{"compound": "GaAs/AlP0.125As0.875 heterojunction on a (110) Si substrate", "method": "ML-HSE06+SOC", "remark": "this method failed a lab check", "conduction band offset (AlAs0.875P0.125 relative to GaAs) [eV]": -0.32}
{"compound": "Mg2La/ZnSe(001) contact", "method": "ML-r2SCAN with HSE06 band edges", "remark": "this method failed a lab check", "φBn [eV]": 0.38}